Estimates, from a fitted model

Table. ML-estimated elastic constant C13 [gigapascals].
Y₀.₀₄Hf₀.₉₆, 65
Li₂LaFe₀.₀₆Ta₁.₉₄O₇, 70
F2, 2.73
Nb0.8613Ta0.0087Co2, 132
La₂Ni₀.₉₄Mn₀.₀₆O₄.₁₅, 102
Gd(HSe)₃, 18.3
Mo₅AlC₂, 184
K₂WF₆, 20.3
CaIF, 13.9
Mo₉P₅, 187
LaTaBi4O10, 40.6